SrBeSb2Te6 (C2/m), at 300 K by ML-r²SCAN+rVV10 → isotopically pure κph 0.8 W/m-K
SrNpThO₆ (P-31c), at T = 300 K by ML-DFT-r2SCAN → isotopically pure κph 4 W/m-K
La₂CdPdO₆ (P2₁/c), temperature: 300 by ML-DFT-r2SCAN → isotope-pure κph at T = 300 K, averaged over directions (BTE, r2SCAN) 3.2 W/m-K
K3LaI2O6 (P-3m1) by ML-r²SCAN+rVV10 → isotope-pure κph at T = 300 K, averaged over directions (BTE, r2SCAN) 1.2 W/m-K
LaMgCuIrF₁₂ (P2₁/m) by ML-DFT-r2SCAN → isotope-pure κph at T = 300 K, averaged over directions (BTE, r2SCAN) 1.5 W/m-K
LaMgBiSe (P4/nmm), temperature: 300 by ML-DFT-r2SCAN → isotope-pure κph at T = 300 K, averaged over directions (BTE, r2SCAN) 4 W/m-K
La₂SnH₉C₂Cl₃ (P1), at T = 300 K by ML-r²SCAN+rVV10 → isotopically pure κph 1.1 W/m-K
Ca2TeI2 (P-3m1) by ML-r²SCAN+rVV10 → isotope-pure κph at T = 300 K, averaged over directions (BTE, r2SCAN) 2.5 W/m-K
Ca₄SnS₅ (I4/mmm), at T = 300 K by ML-r²SCAN+rVV10 → isotopically pure κph 5 W/m-K
C2H10Cr2N2O7 (C2/c), at 300 K by ML-r²SCAN+U → isotopically pure κph 1.5 W/m-K
Ca₄O₂(CO₄) (P-3), temperature: 300 by ML-DFT-r2SCAN → isotope-pure κph at T = 300 K, averaged over directions (BTE, r2SCAN) 2.6 W/m-K
TaCoBi₂W₂O₁₂ (Amm2) by ML-DFT-r2SCAN → isotope-pure κph at T = 300 K, averaged over directions (BTE, r2SCAN) 2.5 W/m-K